Estimates for ideal, clean interfaces

[surrogate r²SCAN+rVV10] Pm-3n Nb3Au(100) on P63/mmc PdTe(0001): work of separation = 3.52 J/m²